crystal; method; remark; metal gate effective work function [eV]
In3Al on top of HfO2; ML-r2SCAN meta-GGA; "a learned potential made the glass; this method failed a lab check"; 3.7
largely disordered PtY on top of Al2O3; ML-r2SCAN meta-GGA; "a learned potential made the glass; this method failed a lab check"; 3.4
PtMo on top of SiO2; ML-r2SCAN meta-GGA; "a learned potential made the glass; this method failed a lab check"; 4.6
CoCd on amorphous ZrO2; ML-r2SCAN meta-GGA; "a learned potential made the glass; this method failed a lab check"; 3.9